Rough figures, taken from calculations and perturbed at random

At the approximate HSE06 level, N on the O sublattice directly beside a single Ti atom replacing Hf in polar orthorhombic HfO2 (remark: the host may rearrange around N_O–Ti_Hf(+5)) shows a transition level above valence band (+5/+3) of 1.15 eV.
According to approximate HSE06, B on Si's site next to C on Si's site in quartz (SiO2) (P3221) has a 0/-1 level, VBM-referenced of 3.25 eV.
At the approximate HSE06 level, the C_Si-Ti_Si complex in 4H-SiC (P63mc) shows a binding energy evaluated at mid-gap of 0.25 eV.
According to approximate HSE06, substitutional Na on the Zn site next to Ag at a site normally held by Zn in B4 ZnO (remark: a level of Na_Zn may be missing) has a binding energy (positive if they attract) (between neutral defects) of 0.43 eV.